Predictions of a model fitted to DFT for possibly hypothetical materials (not first-principles results).

[ML-r2SCAN+rVV10 with HSE06 band edges] GaCdSbSe in No. 160, Te substitutional on Sb (Te_Sb), under the most favorable growth conditions for the defect (remark: further charges may be stable): formation energy (E_F = E_g/2) = 0.4 eV
[ML-r2SCAN+rVV10 with HSE06 band edges] BiBTeS2 in No. 11, Se substitutional on S (Se_S), under the most favorable growth conditions for the defect (remark: further charges may be stable): formation energy (E_F = E_g/2) = 0.0 eV
[an ML model of the study of a defect (r2SCAN, against HSE06's band edges, with one trapped carrier's self-interaction removed)] Tm2BaO4 in No. 63, K substitutional on Ba (K_Ba) (remark: further charges may be stable): defect formation energy E_f (E_F at midgap, most favorable chemical potentials) = -0.3 eV
[ML-r2SCAN+rVV10 with HSE06 band edges] Ga3AlSb4 in I-42m, Sb on Ga's site, in the growth that favours it most (remark: further charges may be stable): formation energy (E_F = E_g/2) = 1.6 eV
[an ML model of the study of a defect (r2SCAN, against HSE06's band edges)] CdP2 in No. 96, Si substitutional on P (Si_P) (remark: further charges may be stable): defect formation energy E_f (E_F at midgap, most favorable chemical potentials) = 1.2 eV
[ML-r2SCAN+rVV10 with HSE06 band edges] CuLiRb2SeS in No. 25, F substitutional on S (F_S), under the most favorable growth conditions for the defect (remark: further charges may be stable): formation energy (E_F = E_g/2) = 2.1 eV
[ML-r2SCAN with HSE06 band edges] Mg2Sr2O2SeS in No. 156, Se vacancy (V_Se), under the most favorable growth conditions for the defect (remark: further charges may be stable): formation energy (E_F = E_g/2) = 0.5 eV
[an ML model of the study of a defect (r2SCAN, against HSE06's band edges)] CaSr3O4 in No. 221, N interstitial (N_i) (remark: further charges may be stable): defect formation energy E_f (E_F at midgap, most favorable chemical potentials) = 4.2 eV
[ML-r2SCAN with HSE06 band edges] ZnGeO3 in R3c, Li on Zn's site, in the growth that favours it most (remark: further charges may be stable): formation energy (E_F = E_g/2) = 0.6 eV
[an ML model of the study of a defect (r2SCAN, against HSE06's band edges)] NaSi2As3 in No. 15, Al substitutional on Si (Al_Si) (remark: further charges may be stable): defect formation energy E_f (E_F at midgap, most favorable chemical potentials) = 0.2 eV
[an ML model of the study of a defect (r2SCAN+rVV10, against HSE06's band edges)] Sb2AsS2 in No. 12, In interstitial (In_i) (remark: further charges may be stable): defect formation energy E_f (E_F at midgap, most favorable chemical potentials) = 2.3 eV
[ML-r2SCAN with HSE06 band edges] WBi2S6 in No. 29, Cl substitutional on S (Cl_S), under the most favorable growth conditions for the defect (remark: further charges may be stable): formation energy (E_F = E_g/2) = -0.1 eV
[ML-r2SCAN+rVV10 with HSE06 band edges] AlAgSrSe3 in No. 62, Se vacancy (V_Se), under the most favorable growth conditions for the defect (remark: further charges may be stable): formation energy (E_F = E_g/2) = 2.0 eV
[ML-r2SCAN+rVV10 with HSE06 band edges] AlSc3As4 in No. 215, Sc antisite on the Al site (Sc_Al), under the most favorable growth conditions for the defect (remark: further charges may be stable): formation energy (E_F = E_g/2) = 0.7 eV
[ML-r2SCAN with HSE06 band edges] Na2Pd(SeO3)2 in C2/m, O on Pd's site, in the growth that favours it most (remark: further charges may be stable): formation energy (E_F = E_g/2) = 1.9 eV
[ML-r2SCAN with HSE06 band edges] ZrCaO3 in No. 62, Li substitutional on Ca (Li_Ca), under the most favorable growth conditions for the defect (remark: further charges may be stable): formation energy (E_F = E_g/2) = 0.1 eV
[ML-r2SCAN+rVV10 with HSE06 band edges] InBiSr2S5 in No. 36, Sr vacancy (V_Sr), under the most favorable growth conditions for the defect (remark: further charges may be stable): formation energy (E_F = E_g/2) = 0.8 eV
[ML-r2SCAN with HSE06 band edges] Na2CsBO3 in No. 59, F substitutional on O (F_O), under the most favorable growth conditions for the defect (remark: further charges may be stable): formation energy (E_F = E_g/2) = 0.8 eV
[ML-r2SCAN with HSE06 band edges] ZnHgS2 in No. 115, N substitutional on S (N_S), under the most favorable growth conditions for the defect (remark: further charges may be stable): formation energy (E_F = E_g/2) = 3.7 eV
[ML-r2SCAN with HSE06 band edges] ZnHgGe2P4 in No. 82, Ge vacancy (V_Ge), under the most favorable growth conditions for the defect (remark: further charges may be stable): formation energy (E_F = E_g/2) = 1.6 eV
[an ML model of the study of a defect (r2SCAN+rVV10, against HSE06's band edges)] GeAs in No. 12, Sb substitutional on Ge (Sb_Ge) (remark: further charges may be stable): defect formation energy E_f (E_F at midgap, most favorable chemical potentials) = 0.8 eV
[ML-r2SCAN with HSE06 band edges] Li7TaO6 in P1, N on O's site, in the growth that favours it most (remark: further charges may be stable): formation energy (E_F = E_g/2) = 1.1 eV
[ML-r2SCAN with HSE06 band edges] Be2Si2AsP3 in No. 5, N substitutional on As (N_As), under the most favorable growth conditions for the defect (remark: further charges may be stable): formation energy (E_F = E_g/2) = 2.1 eV
[ML-r2SCAN with HSE06 band edges] YP5O14 in No. 15, S substitutional on O (S_O), under the most favorable growth conditions for the defect (remark: further charges may be stable): formation energy (E_F = E_g/2) = 0.8 eV
[ML-r2SCAN+rVV10 with HSE06 band edges] NbCu2KSe4 in No. 40, W substitutional on Nb (W_Nb), under the most favorable growth conditions for the defect (remark: further charges may be stable): formation energy (E_F = E_g/2) = 0.6 eV
[ML-r2SCAN with HSE06 band edges] GeS2 in No. 122, H interstitial (H_i), under the most favorable growth conditions for the defect (remark: further charges may be stable): formation energy (E_F = E_g/2) = 1.4 eV
[ML-r2SCAN+rVV10 with HSE06 band edges] Al4Sb3As in No. 215, P interstitial (P_i), under the most favorable growth conditions for the defect (remark: further charges may be stable): formation energy (E_F = E_g/2) = 3.1 eV
[ML-r2SCAN with HSE06 band edges] Bi4PoTe4Se in No. 160, Se vacancy (V_Se), under the most favorable growth conditions for the defect (remark: further charges may be stable): formation energy (E_F = E_g/2) = 1.0 eV
[an ML model of the study of a defect (r2SCAN, against HSE06's band edges)] C30H30N2O16Y2 in No. 2, F substitutional on O (F_O) (remark: further charges may be stable): defect formation energy E_f (E_F at midgap, most favorable chemical potentials) = 1.3 eV
[ML-r2SCAN+rVV10 with HSE06 band edges] Sn2S3O12 in No. 2, Cl substitutional on O (Cl_O), under the most favorable growth conditions for the defect (remark: further charges may be stable): formation energy (E_F = E_g/2) = 1.9 eV
[an ML model of the study of a defect (r2SCAN, against HSE06's band edges)] Al5InGa3Sb9 in Cc, Rh on Sb's site (remark: further charges may be stable): defect formation energy E_f (E_F at midgap, most favorable chemical potentials) = 2.6 eV
[ML-r2SCAN with HSE06 band edges] MgTa2O6 in P42/mnm, Cr on Mg's site, in the growth that favours it most (remark: further charges may be stable): formation energy (E_F = E_g/2) = -1.4 eV